Machine-learning estimates, not calculations

Task: estimate the ML-estimated r2SCAN+rVV10 result for Sb(0001) on YF3(001) (β-YF3 structure) (remark: this method failed a lab check: a work of adhesion's change between two substrates).
Answer: interface separation energy 0.29 J/m2

Task: estimate the ML-estimated r2SCAN+rVV10 result for cubic TaN (100) on rhombohedral CuInO<sub>2</sub> (11-20) (remark: this method failed a lab check: work of separation).
Answer: work of separation per unit area 1.97 J/m2

Q: What does ML-estimated r2SCAN+rVV10 give for orthorhombic Sc<sub>2</sub>Te<sub>3</sub> (001) on mullite-type Bi<sub>2</sub>Al<sub>4</sub>O<sub>9</sub> (100)?
A: The work of separation per unit area is 0.6 J/m2.

Q: What does ML-estimated r2SCAN+rVV10 give for P6/mmm SrPd5(11-21) on R-3c Ni3C(01-12)?
A: The work of separation per unit area is 3.54 J/m2.

Q: What does ML-estimated r2SCAN+rVV10 give for cubic NbC (100) on cubic LaH<sub>2</sub> (110)?
A: The work of separation per unit area is 1.41 J/m2.

Q: What does ML-estimated r2SCAN+rVV10 give for bcc Li (110) on rhombohedral KPrO<sub>2</sub> (0001) (remark: this method failed a lab check: work of separation)?
A: The work of separation per unit area is 0.29 J/m2.

Q: What does ML-estimated r2SCAN+rVV10 give for tetragonal NbP (001) on monoclinic Y<sub>2</sub>Si<sub>2</sub>O<sub>7</sub> (110) (remark: this method failed a lab check: work of separation)?
A: The work of separation per unit area is 2.03 J/m2.

Q: What does ML-estimated r2SCAN+rVV10 give for cubic TiW (100) [bcc (100)] on rock-salt CdO (100) (remark: this method failed a lab check: work of separation)?
A: The work of separation per unit area is 4 J/m2.

Q: What does ML-estimated r2SCAN+rVV10 give for cubic BaSnO<sub>3</sub> (110) on orthorhombic AgCuS (110)?
A: The work of separation per unit area is 0.78 J/m2.

Q: What does ML-estimated r2SCAN+rVV10 give for the Ca (001)/V-terminated SrVO<sub>3</sub> (001) interface (remark: this method has passed no lab check, and failed one on pairs that react)?
A: The interface separation energy is 2.35 J/m2.

Q: What does ML-estimated r2SCAN+rVV10 give for orthorhombic YGe<sub>3</sub> (010) on cubic CaS (100) (remark: this method failed a lab check: work of separation)?
A: The work of separation per unit area is 1.48 J/m2.

Task: estimate the ML-estimated r2SCAN+rVV10 result for monoclinic MoO<sub>2</sub> (100) on tetragonal TaAs (001).
Answer: work of separation per unit area 3.2 J/m2

Task: estimate the ML-estimated r2SCAN+rVV10 result for fcc Au (110) on orthorhombic LaScO<sub>3</sub> (001) (remark: this method failed a lab check: work of separation).
Answer: work of separation per unit area 1.15 J/m2

Q: What does ML-estimated r2SCAN+rVV10 give for I41md NbAs(103) on P-3m1 La2O3(0001) (remark: this method failed a lab check: work of separation)?
A: The work of separation per unit area is 1.39 J/m2.

Q: What does ML-estimated r2SCAN+rVV10 give for face-centered cubic Ag (111) on tetragonal TeO<sub>2</sub> (100) (remark: this method failed a lab check: work of separation)?
A: The work of separation per unit area is 0.5 J/m2.

Q: What does ML-estimated r2SCAN+rVV10 give for rhombohedral YOF (0001) on rhombohedral NaLuS<sub>2</sub> (0001)?
A: The work of separation per unit area is 0.43 J/m2.

Q: What does ML-estimated r2SCAN+rVV10 give for Pm-3m TiIr3(111) on Pm-3m Pd3Sn(111)?
A: The work of separation per unit area is 4.2 J/m2.

Task: estimate the ML-estimated r2SCAN+rVV10 result for Pm-3m ScPt3(100) on F-43m InSb(100) (remark: this method failed a lab check: work of separation).
Answer: work of separation per unit area 2.78 J/m2

Q: What does ML-estimated r2SCAN+rVV10 give for cubic LuRh<sub>2</sub> (110) on cubic Nb<sub>3</sub>Ge (110)?
A: The work of separation per unit area is 5.89 J/m2.

Q: What does ML-estimated r2SCAN+rVV10 give for hexagonal Nb<sub>3</sub>S<sub>4</sub> (11-20) on tetragonal TaAs (001)?
A: The work of separation per unit area is 2.46 J/m2.

Q: What does ML-estimated r2SCAN+rVV10 give for Im-3m K(110) on R-3c Ti2O3(11-20)?
A: The work of separation per unit area is 0.61 J/m2.

Task: estimate the ML-estimated r2SCAN+rVV10 result for cubic TmMg (100) on orthorhombic AlInN<sub>2</sub> (010) [wurtzite (10-10)] (remark: this method failed a lab check: work of separation).
Answer: work of separation per unit area 3.19 J/m2

Task: estimate the ML-estimated r2SCAN+rVV10 result for cubic ZnSe (110) on orthorhombic Sb<sub>2</sub>Se<sub>3</sub> (100).
Answer: work of separation per unit area 0.29 J/m2

Task: estimate the ML-estimated r2SCAN+rVV10 result for α-MoB (001) on tetragonal BaSe<sub>3</sub> (001) (remark: this method failed a lab check: work of separation).
Answer: work of separation per unit area 1.81 J/m2

Q: What does ML-estimated r2SCAN+rVV10 give for Pca21 HfO2(110) on Fm-3m KI(100)?
A: The work of separation per unit area is 0.79 J/m2.

Q: What does ML-estimated r2SCAN+rVV10 give for I-4 Ti3Ge(101) on P-421c Pd4Se(100)?
A: The work of separation per unit area is 4.62 J/m2.

Task: estimate the ML-estimated r2SCAN+rVV10 result for P4/mbm Nb3B2(100) on Fddd InOF(101) (remark: this method failed a lab check: work of separation).
Answer: work of separation per unit area 2.65 J/m2

Task: estimate the ML-estimated r2SCAN+rVV10 result for tetragonal Nb<sub>5</sub>Se<sub>4</sub> (110) on fcc Cu (100).
Answer: work of separation per unit area 1.59 J/m2

Task: estimate the ML-estimated r2SCAN+rVV10 result for MAX-phase Ti<sub>2</sub>GaN (0001) on cubic CdSe (100) (remark: this method failed a lab check: work of separation).
Answer: work of separation per unit area 2.69 J/m2

Task: estimate the ML-estimated r2SCAN+rVV10 result for the Ce (001)/tetragonal zirconia-structured ZrO<sub>2</sub> (001) interface (remark: this method failed a lab check: a work of adhesion's change between two substrates).
Answer: interface separation energy 1.89 J/m2

Task: estimate the ML-estimated r2SCAN+rVV10 result for fcc Cu (111) on rhombohedral TlBiTe<sub>2</sub> (0001) (remark: this method failed a lab check: work of separation).
Answer: work of separation per unit area 0.75 J/m2

Task: estimate the ML-estimated r2SCAN+rVV10 result for P63/mmc Ti2AlC(0001) on Pnma Pt2Ge3(100).
Answer: work of separation per unit area 4.16 J/m2